largely disordered Be3Ta on amorphous Al2O3 with 4.5 O/nm² between them was studied in ML-r2SCAN meta-GGA (remark: a learned potential made the glass), where its work of separation with slabs frozen at the interface geometry equals 2.67 J m-2. Pm on In's site in InN [P3m1] was studied in an ML model of the study of a defect (r2SCAN, against HSE06's band edges) (remark: further charges may be stable), where its ΔHf of the defect at EF = E_VBM + Eg/2 in its most favorable growth limit equals 0.81 eV. Ba2FeMo3BrO8 [F-43m] was studied in ML-r2SCAN+U+rVV10 and HSE06, where its low-frequency dielectric constant equals 18.2. Within ML-HSE06 hybrid DFT, MnRuF6 [R-3] is found to have a clamped-ion dielectric permittivity ε(∞) of 2.73. Mg4Nb2O9 [P-3c1] was studied in ML-r2SCAN meta-GGA, where its orientation-averaged linear expansion coefficient α(300 K) equals 8.5 ×10⁻⁶ K⁻¹. Within ML-r2SCAN meta-GGA, the (001) surface of Na2ReF6 [P42/mnm] is found to have an E_surf of 0.37 J m-2. Within ML-r2SCAN+rVV10, the (0001) facet of Cs2GdYS4 [P-3m1] is found to have a valence band maximum below the vacuum level of 1.79 eV. Within ML-r2SCAN+rVV10 with HSE06 band edges, Nb(110) on YF3(111) (β-YF3 structure) is found to have a barrier height ΦBn of 3.39 eV. Within ML-PBEsol+SOC, YMgSb2 [I4mm] is found to have a ρ(300 K) of 26.1 μΩ-cm. Within ML-r2SCAN meta-GGA, Y4IrPd3 [P4/mmm] is found to have a bare plasma frequency ωpl of 5.45 eV. Within ML-r2SCAN meta-GGA, BaPt2AgGa [P4/nmm] is found to have a predicted band gap of 0.00 eV. Within ML-r2SCAN+rVV10 with HSE06 band edges, O at the S position in tungsten disulfide (WS2) [P6_3/mmc] (remark: further charges may be stable) is found to have a trap level Et − Ev (0/1-) of 1.74 eV. Within ML-r2SCAN+rVV10, strontium tungstate (001) (I4_1/a) on top of tantalum oxynitride (100) (P2_1/c) (remark: this method failed a lab check) is found to have an interface separation energy of 1.66 J m-2. Within ML-r2SCAN+rVV10, Sc2CI2 [P-3m1] is found to have a bulk modulus B0 of 41.6 GPa. Within ML-HSEsol, Cs2Na3AgPd6F24 [P1] is found to have a formation energy from the elements of -1.86 eV/atom. Within ML-r2SCAN meta-GGA, the cadmium selenide (0001)/cobalt monosilicide interface is found to have an interfacial energy per unit area (γ_int) of 1.81 J m-2. Within ML-r2SCAN+rVV10, the strontium hafnate (001)–copper(111) interface (remark: this method failed a lab check) is found to have a work of interfacial separation per unit area of 1.16 J m-2. Within ML-r2SCAN+rVV10 with HSE06 band edges, the disilicon dinitride oxide (110)–yttrium(0001) interface is found to have a barrier height ΦBn of 3.15 eV. Ir(111) on CoSi(001) (FeSi structure) was studied in ML-r2SCAN+rVV10 (remark: this method failed a lab check), where its work of interfacial separation per unit area equals 4.32 J m-2. ScPd3(100) (Pm-3m) on top of tellurium dioxide (101) (P4_12_12) was studied in ML-r2SCAN+rVV10 (remark: this method failed a lab check), where its interface separation energy equals 2.14 J m-2. Within ML-r2SCAN+rVV10 with HSE06 band edges, P42/mnm TaO2(100) on P4/nmm Bi2OS2(001) (remark: this method failed a lab check) is found to have a barrier height ΦBn of -0.58 eV. Pm-3m FeCo(110) on Pm-3m Na3OCl(100), fit 3 was studied in ML-r2SCAN+rVV10 with HSE06 band edges (remark: this method failed a lab check), where its barrier height ΦBn equals 0.61 eV. Within ML-r2SCAN+U, K3TiF6 [P-1] (for T = 300 K) is found to have an isotopically pure lattice thermal conductivity of 1.04 W/mK. Within ML-r2SCAN+U+rVV10, CoTiVO6 [Pnc2] is found to have a predicted band gap of 1.43 eV. Within ML-HSE06 hybrid DFT, S at the P position in Mg2AlGe2P5 [I-4] (remark: further charges may be stable) is found to have a trap level Et − Ev (0/1-) of 1.73 eV. Within ML-r2SCAN meta-GGA, NaNd2OsO6 [P21/c] (remark: 4f levels left out) is found to have a predicted band gap of 1.36 eV. the interface of Al0.875Ga0.125As0.8125P0.1875 with In0.1875Al0.8125As0.5625P0.4375, pseudomorphic on GaAs(001) was studied in ML-HSE06+SOC (remark: this method failed a lab check), where its Ev(Al0.875Ga0.125As0.8125P0.1875) - Ev(In0.1875Al0.8125As0.5625P0.4375) equals 0.07 eV. Within ML-r2SCAN+rVV10, copper cadmium germanium sulfide (110) (Pmn2_1) on top of magnesium cyanamide (01-12) (R-3m) (remark: this method failed a lab check) is found to have an interface separation energy of 0.39 J m-2. AgSrZrNbO6 [R3] was studied in ML-HSE06 hybrid DFT, where its low-frequency dielectric constant equals 52.8. Mg on InGaAs2(110) was studied in ML-r2SCAN meta-GGA, where its interfacial energy per unit area (γ_int) equals -0.43 J m-2. CaLaBiHfO6 [R3] was studied in ML-r2SCAN meta-GGA, where its orientation-averaged linear expansion coefficient α(300 K) equals 7.2 ×10⁻⁶ K⁻¹. Within ML-r2SCAN meta-GGA, an Ag3Ti electrode on a-Al2O3, interfacial oxygen 4.5 nm⁻² (remark: a learned potential made the glass; this method failed a lab check) is found to have an EWF of 4.62 eV.